Surrogate-model predictions for known or invented materials

* Pt3Nb2Bi4 [C2/m]: ML-r2SCAN B0 60 GPa